crystal, symmetry, theory, result
TaMo3, Imma, ML-r2SCAN, transverse sound speed 3.1 km/s
Sr2InSbTe5, Cmc21, ML-r²SCAN+rVV10, predicted band gap with spin-orbit coupling 0.7 eV
Ag2CeSe3, P1, ML-r²SCAN + SOC, conduction spin splitting 15 meV
InFe2As2P, P63/mmc, ML-r2SCAN, largest atomic moment 2.3 μB